Estimated by a model fitted to DFT

compound	symmetry	system	functional	remark	result
rhombohedral LaAlO3	R-3c	first-neighbour pair formed by a single La vacancy and substitutional Sn on the La site	ML-estimated HSE06	shallow levels aren't counted	ε(0/-1) − E_V 0.56 eV
monoclinic HfO2	P21/c	nearest-neighbour configuration of Br on the O sublattice and Ba on the Hf sublattice	estimated HSE06	shallow levels aren't counted	ε(+4/+3) referenced to the valence band edge 0.11 eV
silicon	-	La occupying one Si site paired with Cl at an interstitial site at nearest-neighbour distance	ML-HSE06	shallow levels aren't counted	E(+2/+1) − E_VBM 0.34 eV
quartz-type GeO2	-	one C atom in place of a host O atom as a nearest neighbour of N at a site normally held by O	ML-estimated HSE06	shallow levels aren't counted	location of ε(+2/+1) above the valence band edge 1.71 eV
Hf0.5Zr0.5O2 in hafnia's polar orthorhombic form, with Hf and Zr in alternate (001) planes	-	one Al atom in place of a host Hf atom as a nearest neighbour of one Co atom in an interstitial position	estimated HSE06	shallow levels aren't counted	+3/+2 charge-state transition energy above the VBM 1.07 eV
α-Al2O3	-	Be occupying one Al site in the first coordination shell of the Ti_Al substitutional defect	estimated HSE06	shallow levels aren't counted	ε(+1/0) above the valence band maximum 0.69 eV
wurtzite AlN	-	single Hf atom replacing Al paired with substitutional Fe on the Al site at nearest-neighbour distance	ML-predicted HSE06	shallow levels aren't counted	transition level above valence band (-1/-2) 5.57 eV
alpha-quartz SiO2	P3221	nearest-neighbor pair of interstitial H and interstitial C	ML-predicted HSE06	shallow levels aren't counted	thermodynamic charge transition level (+3/+1) from the valence band 1.09 eV
β-Si3N4	-	Fe-on-Si substitution adjacent to the Ta-on-Si substitution	estimated HSE06	shallow levels aren't counted	E(-1/-2) − E_VBM 4.62 eV
h-BN	P63/mmc	N on B's site next to Y on B's site	ML-HSE06	shallow levels aren't counted	ε(0/-1) referenced to the valence band edge 4.3 eV
InGaZnO4	P2/m	complex of a Ga atom occupying a Zn site and substitutional W on the In sublattice, an ordered alloy	ML-HSE06	shallow levels aren't counted	energy of the +4/+3 transition above the valence band top 1.78 eV
4H-SiC	-	complex of Ti on the C site and interstitial O	surrogate HSE06	shallow levels aren't counted	E(+2/+1) − E_VBM 0.84 eV
C	Fd-3m	complex of Fe substituting for C and Sc in place of one C atom	ML-predicted HSE06	shallow levels aren't counted	E(-1/-2) − E_VBM 5.09 eV
hexagonal La2O3	-	first-neighbour pair formed by Li at an interstitial site and C at a site normally held by O	ML-HSE06	shallow levels aren't counted	transition level for +1/0 relative to the VBM 2.97 eV
monoclinic ZrO2	-	Na on the Zr site next to a Re_Zr substitution	estimated HSE06	shallow levels aren't counted	thermodynamic 0/-1 level above the valence band 2.81 eV
zinc-blende GaAs	-	O at a site normally held by As and Mn occupying one Ga site on neighbouring sites	ML-predicted HSE06	shallow levels aren't counted	ε(-1/-2) above the valence band maximum 1.28 eV